## Cs2RbTlMg4Ge4Se12 (P4cc), temperature: 300
ML-r2SCAN meta-GGA results
isotopically pure average lattice thermal conductivity at room temperature (r2SCAN, BTE): 0.34 W/mK

## CaBiGa2O6 (No. 148), at 300 K
ML-r2SCAN meta-GGA results
κ_lat without phonon-isotope scattering: 3.7 W/mK

## MnPt2O6 (P-3m1), at 300 K
ML-r²SCAN+U results
κ_lat without phonon-isotope scattering: 84 W/mK

## TiSr6O8 (No. 225), at 300 K
ML-r2SCAN meta-GGA results
κ_lat without phonon-isotope scattering: 3.7 W/mK

## Mo2Ni2Ga6O11 (No. 8), at 300 K
ML-r2SCAN meta-GGA results
κ_lat without phonon-isotope scattering: 13.7 W/mK

## tricalcium tungstate (Ca3WO6) (No. 167), temperature: 300
ML-r2SCAN meta-GGA results
isotopically pure average lattice thermal conductivity at room temperature (r2SCAN, BTE): 4.4 W/mK

## K2Sc2ZrSe6 (C2/m), at 300 K
ML-r²SCAN+rVV10 results
κ_lat without phonon-isotope scattering: 2.36 W/mK

## HfPb5O8 (No. 2), at 300 K
ML-r2SCAN meta-GGA results
κ_lat without phonon-isotope scattering: 1.26 W/mK

## HfTiO4 (P1), at 300 K
ML-r2SCAN meta-GGA results
κ_lat without phonon-isotope scattering: 3.6 W/mK

## ZnB2S4 (No. 82), at 300 K
ML-r2SCAN meta-GGA results
κ_lat without phonon-isotope scattering: 19.3 W/mK

## SmO2H2Cl (No. 62), at 300 K
ML-r2SCAN meta-GGA results
κ_lat without phonon-isotope scattering: 4.0 W/mK

## SrGeSe2 (No. 62), at 300 K
ML-r²SCAN+rVV10 results
κ_lat without phonon-isotope scattering: 1.65 W/mK

## Ga12Tl2H12 (No. 202), at 300 K
ML-r2SCAN meta-GGA results
κ_lat without phonon-isotope scattering: 0.67 W/mK

## LuCsO2 (No. 166), temperature: 300
ML-r2SCAN meta-GGA results
isotopically pure average lattice thermal conductivity at room temperature (r2SCAN, BTE): 7.3 W/mK

## Zr2Li4Se3S3 (No. 12), at 300 K
ML-r2SCAN meta-GGA results
κ_lat without phonon-isotope scattering: 1.98 W/mK

## C14H12Cl2O2 (R-3m), at 300 K
ML-r2SCAN meta-GGA results
κ_lat without phonon-isotope scattering: 1.96 W/mK

## InAl2Li4SbO9 (No. 13)
ML-r2SCAN meta-GGA results
isotopically pure average lattice thermal conductivity at room temperature (r2SCAN, BTE): 5.6 W/mK

## AgInZnF6 (No. 163), at 300 K
ML-r²SCAN+U results
κ_lat without phonon-isotope scattering: 1.30 W/mK

## AlNiZrLi (No. 216), at 300 K
ML-r2SCAN meta-GGA results
κ_lat without phonon-isotope scattering: 16.5 W/mK

## Sr4GeN4 (No. 218)
ML-r²SCAN+rVV10 results
isotopically pure average lattice thermal conductivity at room temperature (r2SCAN, BTE): 3.3 W/mK

## Ba6ZrSe8 (Fm-3m)
ML-r2SCAN meta-GGA results
isotopically pure average lattice thermal conductivity at room temperature (r2SCAN, BTE): 1.92 W/mK

## CaMn2P4O14 (No. 2), at 300 K
ML-r²SCAN+U results
κ_lat without phonon-isotope scattering: 2.43 W/mK

## BeSr2N2 (No. 139), temperature: 300
ML-r2SCAN meta-GGA results
isotopically pure average lattice thermal conductivity at room temperature (r2SCAN, BTE): 8.6 W/mK

## Zn2HgBeO4 (No. 121)
ML-r2SCAN meta-GGA results
isotopically pure average lattice thermal conductivity at room temperature (r2SCAN, BTE): 5.3 W/mK